Machine-learning estimates, not calculations

Formula  Space group  System  Method  Binding energy for all-neutral constituents [eV]
monoclinic HfO2  P21/c  nearest-neighbour pair of an interstitial Ni atom and the Lu_Hf substitutional defect  ML-HSE06  3.28